Rough figures, taken from calculations and perturbed at random

[approximate HSE06] β-Ga2O3, complex of a Li atom occupying a Ga site and a Zr atom occupying a Ga site: complex binding energy, Li_Ga(-2) + Zr_Ga(+1) → Li_Ga–Zr_Ga(-1) = 1.09 eV
[approximate HSE06] hexagonal GaN, Zn substituting for Ga beside C on the Ga site: pair binding energy (C_Ga(+1) + Zn_Ga(0) → C_Ga–Zn_Ga(+1)) = 1.1 eV
[approximate HSE06] α-Al2O3, Zr atom occupying an Al site beside Ca replacing an Al atom: binding energy of the -2 complex = -0.2 eV
[approximate HSE06] baddeleyite (ZrO2), Cl at an O site paired with interstitial O (remark: Cl_O–O_i(0) has rearranged away from the named sites): binding energy with pair and constituents neutral = 3.02 eV